# Estimates from a network trained on simulations for materials that may not exist (not calculations)

| formula | theory | remark | n-type barrier height [eV] |
|---|---|---|---|
| 1L-PtS2 in contact with VSe2 | ML-r²SCAN+rVV10 with HSE06 band edges | this method failed a lab check | 0.94 |
| 1L-GaS in contact with Pt(111) | ML-r²SCAN+rVV10 with HSE06 band edges | this method failed a lab check | 1.12 |
| monolayer ZrSe2 on 1T-TaSe2 | ML-r²SCAN+rVV10 with HSE06 band edges | this method failed a lab check | 0.26 |
| 1L-GeS in contact with Mo(111) | ML-r²SCAN+rVV10 with HSE06 band edges | this method failed a lab check | 1.08 |
| monolayer α-In2Se3 (octahedral In down) on Sn(100) | ML-r²SCAN+rVV10 with HSE06 band edges | this method failed a lab check | -0.46 |
| 1L-MoSSe (Se side down) in contact with ZrSiTe | ML-r²SCAN+rVV10 with HSE06 band edges | this method failed a lab check | 1.32 |
| 1L-ZrS3 in contact with Nb2CS2 | ML-r²SCAN+rVV10 with HSE06 band edges | this method failed a lab check | 1.04 |
| 1L-PtSe2 in contact with Tl(10-10) | ML-r²SCAN+rVV10 with HSE06 band edges | this method failed a lab check | 0.62 |
| 1L-MoSSe (S side down) in contact with Zr(0001) | ML-r²SCAN+rVV10 with HSE06 band edges | this method failed a lab check | 0.74 |
| 1L-GaTe in contact with NiSi2(110) | ML-r²SCAN+rVV10 with HSE06 band edges | this method failed a lab check | 0.86 |
| monolayer WS2 on VS2 | ML-r²SCAN+rVV10 with HSE06 band edges | this method failed a lab check | 1.66 |
| 1L-MoSSe (S side down) in contact with Ni(100) | ML-r²SCAN+rVV10 with HSE06 band edges | this method failed a lab check | 0.68 |
| monolayer α-In2Se3 (tetrahedral In down) on Sc(10-10) | ML-r²SCAN+rVV10 with HSE06 band edges | this method failed a lab check | 0.40 |
| 1L-MoSSe (Se side down) in contact with Tl(0001) | ML-r²SCAN+rVV10 with HSE06 band edges | this method failed a lab check | 0.45 |
| 1L-BiOBr in contact with Ti2CCl2 | ML-r²SCAN+rVV10 with HSE06 band edges | this method failed a lab check | -0.09 |
| 1L-SnS2 in contact with Cu(110) | ML-r²SCAN+rVV10 with HSE06 band edges | this method failed a lab check | 0.56 |
| 1L-antimonene in contact with Co(10-10) | ML-r²SCAN+rVV10 with HSE06 band edges | this method failed a lab check | 0.90 |
| 1L-MoSSe (Se side down) in contact with As(01-12) | ML-r²SCAN+rVV10 with HSE06 band edges | this method failed a lab check | 0.83 |
| 1L-ZrNCl in contact with In(101) | ML-r²SCAN+rVV10 with HSE06 band edges | this method failed a lab check | 0.16 |
| monolayer α-In2Se3 (tetrahedral In down) on Re(0001) | ML-r²SCAN+rVV10 with HSE06 band edges | this method failed a lab check | 0.14 |
| 1L-PdS2 in contact with NiSi2(111) | ML-r²SCAN+rVV10 with HSE06 band edges | this method failed a lab check | 0.69 |
| monolayer ZrSe2 on RuO2(110) | ML-r²SCAN+rVV10 with HSE06 band edges | this method failed a lab check | 0.57 |
| monolayer ZrNCl on Rh(110) | ML-r²SCAN+rVV10 with HSE06 band edges | this method failed a lab check | 0.06 |
| 1L-WS2 in contact with CuZn(110) | ML-r²SCAN+rVV10 with HSE06 band edges | this method failed a lab check | 0.56 |